A fitted model's guesses for materials that may not exist:

cubic GaN (110) covered by hexagonal TaB2 (0001)
functional: ML-r²SCAN+rVV10 with HSE06 band edges
remark: this method failed a lab check
electron Schottky barrier: 0.5 eV

Mg2ZnAs2 (space group P2/m)
functional: ML-r²SCAN+rVV10
enthalpy of formation: -0.6 eV atom⁻¹

Ta2CBi2 (space group R-3m, #166)
functional: ML-r²SCAN+rVV10
enthalpy of formation: -0.3 eV atom⁻¹

La3Re5O22 (space group R-3, #148)
functional: ML-r²SCAN and HSE06
static k value: 7